Surrogate-model predictions

{"formula": "film of monoclinic CuAl (11-2) on antiperovskite Ti3InN (100)", "xc": "ML-predicted r2SCAN+rVV10", "work of separation [J/m²]": 2.7}
{"formula": "film of cubic AlP (110) on γ-Sr2GeSe4 (100)", "xc": "ML-predicted r2SCAN+rVV10", "work of separation [J/m²]": 0.58}
{"formula": "Tl(0001) on LiYF4(101) (scheelite structure)", "xc": "ML-predicted r2SCAN+rVV10", "remark": "this method failed a lab check: a work of adhesion's change between two substrates", "work of separation [J/m²]": 0.32}
{"formula": "film of cubic Ir (100) on tetragonal MnGa (001)", "xc": "ML-predicted r2SCAN+rVV10", "work of separation [J/m²]": 6.58}